Approximate values: calculated results with some random noise added.

Based on approximate r2SCAN meta-GGA, the migration barrier (in all three dimensions) for C interstitial migration in wurtzite beryllium monoxide (q = -2) is estimated at 1.09 eV.
The approximate r2SCAN+rVV10 with HSE06 band edges data give the electron barrier for Ni(111)/BaO-terminated cubic perovskite-type BaTiO₃(001) (remark: the interface didn't stay intact) as about 1.73 eV.
Approximate r2SCAN meta-GGA puts the segregation energy at the deepest site for Fe-doped Pt at 650 K at -0.36 eV.
In approximate HSE06 hybrid DFT, the transition level above valence band (-1/-2) associated with a Ge_{C}-V_{C} pair in diamond (carbon) is 2.53 eV.
Note that the approximate r2SCAN meta-GGA lowest energy found relative to the nearest pair (charge -4, 4.56 Å apart) for Ge on Zr's site next to a vacancy of Zr in monoclinic ZrO2 (P21/c) (remark: Ge_Zr–v_Zr(-4) may not be converged) is about 0.5 eV.
Turning to the Si₀.₅Ge₀.₅/Si(110) heterojunction with C on an interfacial Ge or Si site (sheet concentration of 1.19×10¹⁴ atoms/cm²) (remark: the alloy is an ordered stand-in), the approximate HSE06 hybrid DFT segregation energy (from the interior of Si) amounts to about -0.10 eV.
Approximate r2SCAN meta-GGA predicts the migration barrier (within the (1 0 0) plane) for H interstitial migration in monoclinic zirconium(IV) oxide (q = +1) to be about 0.42 eV.
Estimated electron barrier from the first layer into the second for an In₀.₇₅Ga₀.₂₅As₀.₃₁₂₅P₀.₆₈₇₅/InₓGa₁₋ₓP (x = 0.9375) heterostructure (substrate: GaAs(110)) (approximate HSE06+SOC): about 0.06 eV.
Approximate HSE06 hybrid DFT predicts the binding energy (positive if they attract) (Fermi level at mid-gap) for B on Ge's site next to B on Ge's site in zinc-blende SiGe (F-43m, an ordered alloy) to be about -1.01 eV.
Evaluating the binding energy (positive if they attract) (C_O(+4) + C_O(+4) → C_O–C_O(+8)) for a C_{O}-C_{O} pair in monoclinic hafnium(IV) oxide (No. 14) (remark: C_O–C_O(+8) may not be converged; the host may rearrange around C_O–C_O(+8); a level of C_O–C_O may be missing) with approximate r2SCAN meta-GGA gives -2.19 eV.
For diffusion of Nb-site Pt via Nb vacancies in bcc columbium, the vacancy formation energy expected from approximate r2SCAN meta-GGA is 2.56 eV.
System: Hg-doped Ru at 600 K; functional: approximate r2SCAN meta-GGA; free energy of segregation to grain boundaries: -1.0 eV.
Method: approximate HSE06 (Ansatz, on a learned potential's structure, coarse mesh); property: segregation energy per defect; structure: the C-doped Rh Σ11(332) GB (interstitial site 1); value: -0.28 eV.
The short answer is that the approximate PBE0 transition level above valence band (+6/+4) for C on O's site in bixbyite In2O3 (Ia-3) (remark: C_O(+6) may not be converged; the host may rearrange around C_O(+4)) is 1.64 eV.
Density functional theory with approximate r2SCAN meta-GGA puts the free energy of segregation to grain boundaries for P-doped Al at 800 K at about -0.5 eV.
Going by approximate r2SCAN meta-GGA, the top of the highest hop in which the guest moves for diffusion of N-site O via N vacancies in zinc blende boron nitride (q = +2) (remark: The guest and the vacancy have formal charges of one sign, so they may repel, and be kept together only by the definition) should be 5.9 eV.
Turning to the B-on-Si defect in atomic layer 4 (site 1, next to 4 Si atoms) of the Si/amorphous Ti₀.₅₀Si₀.₅₀ junction, sample 26, the approximate r2SCAN (VASP, relaxed) shift of the electron barrier amounts to 0.7 eV.
The approximate HSE06+SOC value of the segregation energy from the bulk for the Sn-on-Si defect in atomic layer 2 (site 1, next to 4 Si atoms) of the Si/amorphous Pt₀.₅₀Si₀.₅₀ junction, sample 2 is -0.09 eV.
